Compound  Symmetry  Method  Rigidity modulus [GPa]
ErCo2B2C  I4/mmm  ML-r2SCAN meta-GGA  82
HfZrOs2Ir2Al2  P-4m2  ML-r2SCAN meta-GGA  131
Na2TaNbN4 (sodium tantalum niobium nitride)  P2/m  ML-r2SCAN meta-GGA  101
Mn2MgPt intermetallic  C2/m  ML-r2SCAN meta-GGA  53
Er7Au2Te2  C2/m  ML-r2SCAN meta-GGA  33.4
Y3Pd2AuIn3 intermetallic  P-62m  ML-r2SCAN meta-GGA  40.3
Ca2(C2)(CN2)  C2/m  ML-r2SCAN meta-GGA  23.9
Ag3Bi3UTe8 (silver bismuth uranium telluride)  R-3m  ML-r2SCAN meta-GGA  17.7
Mg3PoO6  R3  ML-r2SCAN meta-GGA  81
Zr2SiO6  I-42d  ML-HSE06 hybrid DFT  72
ScOs3 intermetallic  P2/c  ML-r2SCAN meta-GGA  102
Sr9Al6Hg2SO19  C2/m  ML-r2SCAN+rVV10  46.5
MnZn3  I4/mmm  ML-r2SCAN meta-GGA  53
V21Zn7Co4Pd7Pt  I4mm  ML-r2SCAN meta-GGA  67
TaW31 intermetallic  Fm-3m  ML-r2SCAN meta-GGA  158
La2Ni8As (lanthanum nickel arsenide)  Amm2  ML-r2SCAN meta-GGA  54
AlCo4Ga3 intermetallic  R-3m  ML-r2SCAN meta-GGA  101
LaNi5Ge3 (lanthanum nickel germanide)  Cmcm  ML-r2SCAN meta-GGA  57
HfPdPb intermetallic  I-4c2  ML-r2SCAN meta-GGA  48.6
CaIr4B4 (calcium iridium boride)  C2/m  ML-r2SCAN meta-GGA  83
CeHf2Se2S4  Imma  ML-r2SCAN+rVV10  23.9
KGdMo2O8 (potassium gadolinium molybdenum oxide)  Pnma  ML-r2SCAN+U  22.1
Ca3ScSe4 (calcium scandium selenide)  R-3m  ML-r2SCAN meta-GGA  40.1
TbSbO3  R-3  ML-r2SCAN+rVV10  22.5